| Formula | Symmetry | Case | Functional | Result |
|---|---|---|---|---|
| Na3Nb3Al3CoO12 | P-1 | (111) surface | ML-r2SCAN+U | surface formation energy 1.22 J m⁻² |
| GeZrO3 | I4/mcm, tetragonal | - | ML-r²SCAN | effective mass of holes 0.97 m_e |
| K2CdSnO4 | I-4 | - | ML-r²SCAN | rigidity modulus 13.0 GPa |
| Ba2ZnSb2(110)/MgTe2(100) heterojunction | - | - | ML-r2SCAN+rVV10 with HSE06 band edges | ΔEv (film relative to the substrate) 1.12 eV |